Read every value below as a machine-learned estimate of what the stated method would give, not as a calculation or measurement. Some random noise has been added.

Note on diamond cubic elemental silicon (#227) containing a single Ru interstitial attached to a complex of one vacancy and four Se on adjoining lattice sites: incremental binding energy (separate cluster and interstitial minus the combined complex, all neutral) with estimated HSE is 1.0 eV.
If you need the binding energy E$_b$ for neutral defects (isolated defects minus complex) for the Ge$_\text{Si}$-Zr$_\text{Si}$ associate in diamond cubic Si, estimated HSE gives 0.2 eV.
Evaluating the binding energy (positive if they attract) (between neutral defects) for Zr_i-C_Si in zincblende Si0.5Ge0.5 (chemically ordered alloy) with estimated HSE gives 0.45 eV.
With estimated HSE, the binding energy of the complex (neutral pair from neutral constituents, > 0 is attractive) for the bismuth–bromine complex (Bi_Si–Br_Si) in zinc blende SiGe (F-43m, an ordered alloy) is 1.3 eV.
Estimated HSE | a vacancy with one Se and one S on neighbouring lattice sites in Ge | vacancy-dopant cluster binding energy (amount by which the neutral cluster lies below all its isolated neutral parts) | about 4.2 eV
Applied to an extra Pt atom between lattice sites held at the Be4V cluster in diamond-cubic Ge (Fd-3m), estimated HSE gives the capture energy (drop in energy on adding one neutral interstitial to the neutral cluster) as 3.57 eV.
The estimated HSE value of the E_b for neutral pair from neutral constituents (isolated defects minus complex) for the complex formed by hafnium on a lattice site and lithium in an interstitial position (Hf_{Si}–Li_{i}) in Si is about 0.3 eV.
Property: total association energy (energy released when the vacancy and all dopants come together, all species neutral); system: a cluster of four Mg substituted next to a vacancy in diamond cubic silicon (Fd-3m); estimated HSE value: 5.8 eV.
